Surrogate-model predictions

[estimated r²SCAN+rVV10] I4/mcm Ni2B(110)/P-3m1 TiSe2(0001) interface: work of separation per unit area = 1.72 J m-2